Output of a DFT surrogate for known or invented materials (not calculations)

Formula  Functional  Unrelaxed W_sep [J m⁻²]
Td-WTe2/1L-MoSe2 junction  ML-r2SCAN+rVV10  0.27